{"formula": "tetragonal AgHfMo", "sg": "P4/nmm", "case": "(001) facet", "xc": "an ML model of the study of adsorption in HSE06+D4 (starting from r2SCAN's structures)", "ΔE_ads of H (HSE06-D4) [eV]": -0.09}
{"formula": "Cs2Pd2Sn", "sg": "R-3m", "case": "(0001) surface", "xc": "ML-RPBE", "energy of hydrogen adsorption with the revised Perdew–Burke–Ernzerhof (RPBE) functional [eV]": -0.01}